- C4H12AlN in R-3m, No. 166: ML-r2SCAN+rVV10 shear modulus μ 5.3 GPa
- amorphous Si0.86Ta0.09Sc0.05O1.299N0.481: ML-r2SCAN (remark: a learned potential made the glass) formation energy E_f -2.35 eV per atom
- Gd3GaO6 (110) [Cmc21]/K2S3 (010) [Cmc21] junction: ML-r2SCAN+rVV10 with HSE06 band edges (remark: 4f levels left out) barrier height for holes going from the film to the substrate -1.66 eV
- amorphous ZrO2 covered by AlCa, interfacial oxygen 4.5 nm⁻²: ML-r2SCAN (remark: a learned potential made the glass; this method failed a lab check) eWF 3.53 eV
- HfTiPb2S4O2 in Pbam, No. 55, Nb substituting for Ti (Nb_Ti), at the chemical potential limit most favorable to the defect: ML-r2SCAN with HSE06 band edges (remark: further charges may be stable) defect formation energy with E_F halfway between the VBM and CBM 0.47 eV
- SiF4 in P2/c, No. 13: ML-r2SCAN+rVV10 electron effective mass 0.67 m_e
- CsPO2N2H4 in P43212, No. 96, (100) facet: ML-r2SCAN surface energy per unit area 0.22 J m⁻²
- CuMgNi2O4 in C2/m, No. 12, (112) facet: an ML model of the study of adsorption in HSE06 (starting from r2SCAN's structures) HSE06 adsorption energy of H -0.76 eV
- AcCrTaF6 in P-31c, No. 163: ML-HSE06 estimated bandgap energy 1.47 eV
- La7GdO12 in C2/c, No. 15, (110) facet: ML-r2SCAN surface energy per unit area 0.94 J m⁻²
- ordered CdS0.25Se0.75 in P-43m, No. 215, neutral vacant S site (Va_S), at the S-rich extreme: ML-r2SCAN+rVV10 formation energy 3.02 eV
- K4W2O6S2·3H2O in C2/c, No. 15: ML-r2SCAN (remark: without LO-TO splitting) highest-frequency Γ mode without LO–TO splitting 3540 cm⁻¹